Estimated by a model fitted to DFT

{"formula": "Cu2O", "sg": "Pn-3m", "case": "Cr migration by the interstitial mechanism, cuprite, charge +2", "xc": "surrogate r²SCAN", "migration barrier [eV]": 0.61}
{"formula": "GaP", "sg": "F-43m", "case": "C migration by the interstitial mechanism, zinc-blende, charge -2", "xc": "ML-predicted r²SCAN", "migration barrier [eV]": 1.12}
{"formula": "LiTaO3", "sg": "R3c", "case": "Ge migration by the interstitial mechanism, rhombohedral, charge +4", "xc": "ML-r²SCAN", "migration barrier [eV]": 2.46}
{"formula": "zinc-blende ZnTe", "sg": "F-43m, no. 216", "case": "interstitial palladium (Pd_i) diffusion, charge state +1", "xc": "ML-predicted r²SCAN", "migration barrier [eV]": 0.3}